Crystal  Symmetry  Case  Theory  Remark  Charge-state transition level (+/0) referenced to the VBM [eV]
IP$_{2}$  P2$_{1}$/c  oxygen on the phosphorus site (O$_{\mathrm{P}}$)  ML-r2SCAN with HSE06 band edges  further charges may be stable  0.36
Sc$_{2}$Mn$_{2}$H$_{12}$Se$_{17}$O$_{11}$  P$\bar{1}$  sulfur on the oxygen site (S$_{\mathrm{O}}$)  ML-HSE06  further charges may be stable  0.19
AlZn$_{6}$GaAg$_{2}$S$_{10}$  P$\bar{1}$  antisite zinc on the silver sublattice (Zn$_{\mathrm{Ag}}$)  ML-HSE06  further charges may be stable  2.87
t-LaNbO$_{4}$  -  tungsten on the niobium site (W$_{\mathrm{Nb}}$)  ML-r2SCAN with HSE06 band edges  further charges may be stable  4.34
LiNbO3-type MgSnO$_{3}$  -  gallium on the magnesium site (Ga$_{\mathrm{Mg}}$)  ML-r2SCAN with HSE06 band edges  further charges may be stable  4.08
Lu$_{2}$SeO$_{6}$  P2$_{1}$2$_{1}$2$_{1}$  interstitial oxygen (O$_{\mathrm{i}}$)  ML-HSE06  further charges may be stable  1.45
zinc sulfide (ZnS)  P6$_{3}$mc  lithium on the zinc site (Li$_{\mathrm{Zn}}$)  ML-HSE06  further charges may be stable  0.13
vanadium oxide (V$_{2}$O$_{5}$)  Pmmn  hydrogen interstitial (H$_{\mathrm{i}}$)  ML-r2SCAN+rVV10 with HSE06 band edges  further charges may be stable  2.65